Machine-learned estimates follow: all values approximate what the named method would give, and none is a calculation or measurement. Some random noise has been added.

The ML-estimated r2SCAN+rVV10 functional places the relaxed film-substrate work of separation for the Ag(111)/C-ended tungsten carbide-type WC(0001) junction incorporating S at a dose of 1.2e15 cm^-2 (remark: this method has passed no lab check, and failed one on pairs that react) at 0.66 J/m².
For S at an interstitial site at the interface that Si(001) forms with Er (remark: an idealized interface), we find the ML-estimated r2SCAN best-site segregation energy (interface minus semiconductor interior) to be -6.6 eV.
The ML-estimated HSE06 number for the interstitial trapping energy of an extra Ta atom between lattice sites bound to a vacant site bordered by one Ga in substitutional positions in Ge (Fd-3m) (remark: all defects neutral) is about 3.2 eV.
The value we adopt for the ML-estimated r2SCAN+rVV10 relaxed work of adhesion of Al(111) on B-ended aluminium diboride-type TaB2(0001) with 5.2 atoms/nm² of C where the two meet (remark: this method has passed no lab check, and failed one on pairs that react) is 2.3 J/m2.
ML-estimated HSE06 puts the pair binding strength (energy by which the neutral pair lies below its separate neutral constituents) for Y on a host lattice site and Cr substituting for Si on neighbouring sites in silicon at 2.8 eV.
Q: What is the ML-estimated r2SCAN+rVV10 interfacial work of separation (both surfaces relaxed, impurity retained by the one that binds it more strongly) for the Ag(001)/Ta-ended ε-TaN-type TaN(0001) stack with 1.0e15 atoms/cm² of F between the layers (remark: this method has passed no lab check, and failed one on pairs that react)? A: about 0.68 J/m².
The best-site segregation energy for substitutional P on the Si site at an interface site in the NiSb/Si(001) stack (remark: an idealized interface), according to ML-estimated r2SCAN, is about -1.27 eV.
According to ML-estimated r2SCAN, the relaxed adhesion energy (work per area to split the interface, minimized over which surface keeps the impurity) for the interface between In(101) and Ni2Si(210) (Co2Si structure) containing O at a dose of 8.9e14 cm^-2 (remark: not checked against measurements) equals 1.4 J/m².
With exchange and correlation described by ML-estimated HSE06, the neutral-pair binding energy (positive when the pair is more stable than its separate neutral parts) for an interstitial Au atom captured by an empty Zn lattice site in crystalline InGaZnO4, with Ga and Zn ordered in rows is 4.1 eV.
At the ML-estimated r2SCAN level, the interfacial segregation energy for an interstitial C atom at the amorphous Sc2O3/Si3Ge(001) interface (remark: an idealized interface; a learned potential made the glass) is about -1.4 eV.
System: the Ni(001)/LiTaO3(11-20) (lithium niobate structure) interface with an amount of S equivalent to 0.50 ML (remark: this method failed a lab check: a work of adhesion's change between two substrates); functional: ML-estimated r2SCAN+rVV10; relaxed work of adhesion: 0.5 J/m².
The ML-estimated r2SCAN+rVV10 number for the work of separation (relaxed, with the impurity staying on whichever surface gives the lower energy) of the Ni(111)/TaN(001) (rock salt structure) junction incorporating 0.67 ML of F (remark: this method has passed no lab check, and failed one on pairs that react) is 1.0 J/m2.
Going by ML-estimated HSE06, the binding energy for an extra W atom between lattice sites and substitutional Mn on the Si site on neighbouring sites in SiGe, ordered as zinc blende (the real alloy is random) (remark: all defects neutral) should be 2.3 eV.
Going by ML-estimated r2SCAN, the segregation energy (dopant energy at the best interface site minus that inside the semiconductor) for substitutional Al at the interface between CaSi and Si(110) (remark: an idealized interface) should be -0.5 eV.
The ML-estimated HSE06 value of the pair binding energy for a pair of adjacent defects in monolayer WSe2 comprising Co on the W sublattice and the Sb_Se substitutional defect (remark: all defects neutral) is 1.16 eV.
The ML-estimated HSE06 value of the attachment energy (one extra neutral interstitial joining a neutral cluster, positive if bound) for a single F interstitial trapped by a cluster of one B substituted next to a vacancy in silicon is about 3.3 eV.
The ML-estimated r2SCAN result for the dopant segregation energy of Sn occupying one Ge site at the interface that Ge(001) forms with amorphous La0.6Al0.4O1.5 (remark: an idealized interface; a learned potential made the glass) is about -0.05 eV.
